However they are worded, all statements below give machine-learned estimates of the named method's results, not calculations or measurements. Some random noise has been added.

ML-predicted r²SCAN+rVV10 interfacial work of separation for Co(0001) in contact with ThO$_{2}$(111) across an interface containing 10.6 F atoms per square nanometre (remark: this method failed a lab check: a work of adhesion's change between two substrates): 0.93 J/m^2.
Entry for TiN(001) deposited over 12.5 atoms/nm² of Mg on ReB$_{2}$(11$\bar{2}$0) (remark: not checked against measurements): ML-predicted r2SCAN relaxed work of separation = 1.02 J/m^2.
For an overlayer of Pt(111) on B-terminated TiB$_{2}$(0001) with an amount of F equivalent to 1/4 ML at the buried interface (remark: not checked against measurements), the work of adhesion (energy per area to part the interface into relaxed surfaces, leaving the impurity where the energy is lower) expected from ML-predicted r2SCAN is 1.1 J/m^2.
What does ML-predicted r2SCAN give for the film-substrate work of separation (including relaxation, with the impurity remaining on the surface where it is more stable) of the Sn(100)/OsB$_{2}$(210) stack with a sheet density of 2.5e14 Mg atoms per cm² between the layers (remark: not checked against measurements)? 1.20 J/m^2.
This section concerns a film of Nb(110) on LiYF$_{4}$(101) with 4.4 Al atoms per square nanometre at the interface (remark: not checked against measurements), whose work of separation (relaxed, with the impurity staying on whichever surface gives the lower energy) in ML-predicted r2SCAN is about 0.3 J/m^2.
